BaNiScOS2 [Cmcm, No. 63], (010) face, from the bulk band edges | ML-HSE06 hybrid DFT | E_vac − E_CBM 2.01 eV
AlAs [P63mc], (11-20) surface, from the bulk band edges | ML-HSE06 hybrid DFT | E_vac − E_CBM 3.45 eV
Ca3CoRhO6 (calcium cobalt rhodium oxide) [C2/c, No. 15], (10-2) face, from the bulk band edges | ML-r2SCAN+U | E_vac − E_CBM 2.93 eV
ZnGaPS [R3m, No. 160], (11-20) face, from the bulk band edges | ML-r2SCAN meta-GGA | E_vac − E_CBM 3.41 eV
ZnGe2O5 [P-1, No. 2], (001) face, from the bulk band edges | ML-r2SCAN meta-GGA | E_vac − E_CBM 4.76 eV
SbAsSr3 [Pnma, No. 62], (100) face, from the bulk band edges | ML-HSE06 hybrid DFT | E_vac − E_CBM 1.27 eV
Ca2BiFeO6 (calcium bismuth iron oxide) [C2/m, No. 12], (001) face, from the bulk band edges | ML-r2SCAN+U | E_vac − E_CBM 3.65 eV
BeBO3 [P21/c], (010) surface, from the bulk band edges | ML-HSE06 hybrid DFT | E_vac − E_CBM 2.67 eV